Surrogate-model predictions

We ran ML-predicted r2SCAN+rVV10 on F-43m AlSb(110) on R-3m TlBiS2(10-14) and found that its work of separation is 0.82 J m-2.
We ran ML-predicted r2SCAN+rVV10 on SnO₂(101) covered by BaAg₅(10-10) (remark: this method failed a lab check: work of separation) and found that its work of separation is 2.13 J m-2.
When P63/mmc Sm(0001) on Pbcn W2C(101) is calculated with ML-predicted r2SCAN+rVV10, the work of separation is 3.95 J m-2.
We ran ML-predicted r2SCAN+rVV10 on CaGe₂O₅(010) covered by TbHg(111) (remark: this method failed a lab check: work of separation) and found that its work of separation is 2.45 J m-2.